Properties predicted by machine learning for known or invented materials.

Formula	Symmetry	Case	Functional	Remark	Result
tetragonal Cd2SnSiP4	#82	Ni atom occupying a Si lattice site	an ML model of the study of a defect (r²SCAN, against HSE06's band edges)	further charges may be stable	defect formation enthalpy at mid-gap E_F under the growth conditions most favourable to the defect 1.90 eV
Rb2Y3BO4N2	P63/mmc	Rb vacancy, in the growth that favours it most	ML-r²SCAN with HSE06 band edges	further charges may be stable	formation energy with the Fermi level at midgap 0.28 eV
cubic SrO (strontium monoxide)	#216	O vacancy, in the growth that favours it most	ML-r²SCAN with HSE06 band edges	further charges may be stable	formation energy with the Fermi level at midgap -0.46 eV
orthorhombic SrZn2O3	#71	In at an interstitial site	an ML model of the study of a defect (r²SCAN, against HSE06's band edges)	further charges may be stable	defect formation enthalpy at mid-gap E_F under the growth conditions most favourable to the defect 3.55 eV
orthorhombic CdZnSe2	#26	Zn vacancy, in the growth that favours it most	ML-r²SCAN with HSE06 band edges	further charges may be stable	formation energy with the Fermi level at midgap 1.33 eV
YAg4O2F5	Pc	O vacancy, in the growth that favours it most	ML-r²SCAN with HSE06 band edges	further charges may be stable	formation energy with the Fermi level at midgap 0.76 eV
rhombohedral Sr7Hf(BO3)6	#148	Si atom occupying a B lattice site, in the growth that favours it most	ML-r²SCAN with HSE06 band edges	further charges may be stable	formation energy with the Fermi level at midgap 0.69 eV
tetragonal Zn2GaPN4	#82	Mn atom occupying a Ga lattice site	an ML model of the study of a defect (r²SCAN, against HSE06's band edges)	further charges may be stable	defect formation enthalpy at mid-gap E_F under the growth conditions most favourable to the defect 0.97 eV